Surrogate-model predictions

{"compound": "Ce(001) in contact with Ni2Si(210)", "method": "surrogate r²SCAN+rVV10", "remark": "this method has passed no lab check, and failed one on pairs that react", "work of separation [J/m²]": 3.23}
{"compound": "Al(100) (Fm-3m)/LaRh2(111) (Fd-3m) stack", "method": "surrogate r²SCAN+rVV10", "work of separation [J/m²]": 2.88}